Estimates, from a fitted model

# ML-estimated atomic volume Ω [Å³/atom]; ML-estimated thermal conductivity λ [W m⁻¹ K⁻¹]; ML-estimated Debye temperature [K]
Cs0.92K0.08VMo2O8, 18.30 1.95 244
NH4V(NH3)Cl(PCl4), 14.83 1.41 238
Ca2CoBrO3, 14.92 3.14 348
BH11C3AsO4, 9.58 1.48 283
Mg2O7Sb2, 11.05 4.73 578
Ca2GePd2, 21.3 9.6 252
AsCl5, 28.9 1.33 149
Cd4H2CS2O12, 12.04 1.65 310
BaSr8MgC4N12, 17.10 1.77 315
RbAl5S8, 23.2 1.80 300
Mn2InCu, 15.56 12.1 279
CrMg2As2O8, 12.17 2.57 493
Tb2Si3N6, 12.24 6.4 589
CeBrO, 21.3 2.46 254
Tl4Hg3Sb2As8Se20, 26.7 0.416 146
ZnNaScGe2O7, 12.71 2.72 432